Output of a DFT surrogate for materials that may not exist (not simulated directly).

ML-r2SCAN+rVV10, from the Fermi surface gives Tl2ScTi2S6 [R32, no. 155] an average plasma frequency ωp of 1.52 eV.
ML-DFT-r2SCAN predicts that Bi2NbSi2 [C2/m, no. 12] has a Drude plasma frequency of 3.47 eV.
ML-r2SCAN+rVV10 predicts that CaLa2Te3 [Immm, no. 71] has a Drude plasma frequency of 3.84 eV.
ML-DFT-r2SCAN predicts that Zr3CoSi2Pt [R-3m, no. 166] has a Drude plasma frequency of 2.39 eV.
ML-DFT-r2SCAN gives Ta5Si [Cmmm, no. 65] a Drude plasma frequency of 3.93 eV.
ML-DFT-r2SCAN predicts that La4Lu3Ta3Pt4 [I-43d] has a Drude plasma frequency of 1.75 eV.
ML-DFT-r2SCAN gives NbSe4 [P4/mcc, no. 124] a Drude plasma frequency of 2.75 eV.
ML-DFT-r2SCAN predicts that LaNiPdZn [R3m] has a Drude plasma frequency of 4.21 eV.
ML-DFT-r2SCAN predicts that NbAu9Ta2 [P4/mmm] has a Drude plasma frequency of 4.38 eV.
ML-r2SCAN, from the Fermi surface predicts that ThFe3Co4 [Im-3m, no. 229] has an average plasma frequency ωp of 3.82 eV.
ML-DFT-r2SCAN predicts that Mg4Ir2RuSi [P-6m2, no. 187] has a Drude plasma frequency of 4.65 eV.
ML-DFT-r2SCAN gives ZnInFeCu [Cm, no. 8] a Drude plasma frequency of 4.37 eV.